Machine-learning estimates, not calculations

At the surrogate r²SCAN+rVV10 level, Ta₂Si(112) covered by Al(100) shows a work of separation of 3.31 J m⁻². At the surrogate r²SCAN+rVV10 level, Ta(110)/CuAl2-type Ni₂B(101) (remark: this method has passed no lab check, and failed one on pairs that react) shows a work of separation of 4.93 J m⁻².